lithium thiogallate in P3m1, No. 156 was studied in ML-hybrid DFT (HSE06), where its predicted bandgap equals 2.0 eV.

Hf2AuZn in P4/mmm, No. 123 was studied in ML-DFT (r2SCAN), where its modulus of elasticity in shear equals 42 GPa.

Mg9S8Cl14 in P-1, No. 2 was studied in ML-DFT (r2SCAN), where its directionally averaged lattice thermal conductivity κl at room temperature for a monoisotopic composition (Peierls–Boltzmann equation, r2SCAN) equals 1.6 W/mK.

HfLa/amorphous ZrO2 was studied in ML-DFT (r2SCAN) (remark: a learned potential made the glass), where its W_sep (unrelaxed) equals 3.6 J m⁻².

Within ML-r²SCAN+U, Cs2ZnMnO4 (0001) in P3_121, No. 152 is found to have an ionisation energy of 2.9 eV.

Within ML-r²SCAN+rVV10 with HSE06 band edges, As substituting for Ge in GeSb4S7 in P2_1/m, No. 11 (remark: further charges may be stable) is found to have a trap level Et − Ev (+1/0) of 1.4 eV.

Within ML-r²SCAN on a learned potential's paths, O migration by the vacancy mechanism in BaMnO2 in Pna21 (charge: -2, path: the easiest) is found to have a diffusion barrier of 0.7 eV.

La7Y17Al4Au12 (012) in Pmc2_1, No. 26 was studied in ML-DFT (r2SCAN), where its WF equals 3.1 eV.

Within ML-r²SCAN on a learned potential's paths, interstitial N diffusion in Ta2SiN in Immm, No. 71 (path: the easiest) is found to have a diffusion barrier of 1.2 eV.

Nd3Ge2S8I in C2/c was studied in ML-DFT (r2SCAN) (remark: without LO-TO splitting), where its highest Γ-point phonon frequency equals 430 cm⁻¹.

Within ML-DFT (r2SCAN), largely disordered Y3Ru/amorphous ZrO2 (remark: a learned potential made the glass; this method failed a lab check) is found to have an effective work function of 3.5 eV.

Te substituting for As in Sr3Si2As4 in C2/c, No. 15 (in the growth that favours it most) was studied in ML-r²SCAN+rVV10 with HSE06 band edges (remark: further charges may be stable), where its formation energy (EF = Eg/2) equals 0.8 eV.

Pm-3m LaSn3(100) on I4/mmm Rb2HgO2(110), fit 3 was studied in ML-r²SCAN+rVV10 (remark: this method failed a lab check), where its interfacial work of separation equals 1.0 J m⁻².

Within ML-HSE06 + SOC, an InSb0.9375P0.0625/HgTe heterostructure on a (110) MgTe substrate (remark: this method failed a lab check) is found to have a ΔEv (InP0.0625Sb0.9375 relative to HgTe) of 0.2 eV.

N vacancy in AlGa3N4 in P3m1 was studied in ML-DD-RSH-CAM (remark: further charges may be stable), where its trap level Et − Ev (+1/0) equals 3.8 eV.

Within ML-r²SCAN+rVV10 with HSE06 band edges, 1L-HfSe2/TaN(100) (remark: this method failed a lab check) is found to have a Schottky barrier to the conduction band of 0.2 eV.

Within ML-DFT (r2SCAN), the (02-21) surface of K4YAc3O8 in R-3m (from the bulk band edges) is found to have an ionisation energy of 3.4 eV.

Within ML-HSE06 + SOC, a MgSe0.4375S0.5625/Al0.3125Ga0.6875P0.125Sb0.875 heterostructure on a (001) GaAs substrate (remark: this method failed a lab check) is found to have a ΔEv (MgS0.5625Se0.4375 relative to Al0.3125Ga0.6875P0.125Sb0.875) of -2.5 eV.

Au2Ga/Ga2AsP(001) was studied in ML-r²SCAN with HSE06 band edges (remark: this method failed a lab check), where its Schottky barrier to the conduction band equals 1.3 eV.

YAsO3 in R3m, No. 160 (at 300 K) was studied in ML-DFT (r2SCAN), where its isotopically pure κph equals 8 W/mK.

Within ML-DFT (r2SCAN), Pd9Ni5 (10-12) in P6_3/m, No. 176 is found to have a surface energy γ of 1.7 J m⁻².

Within ML-HSE06 + SOC, an InP/MgTe0.125Se0.875 heterostructure on a (001) GaSb substrate (remark: this method failed a lab check) is found to have a ΔEc (MgSe0.875Te0.125 relative to InP) of 0.9 eV.

Within ML-DFT (r2SCAN), LaCu2/Si(001), with Zr segregated at the interface is found to have an interface energy of -0.5 J m⁻².

Within ML-hybrid DFT (HSE06), CdZn26O27 in F-43m, No. 216 is found to have a predicted bandgap of 2.3 eV.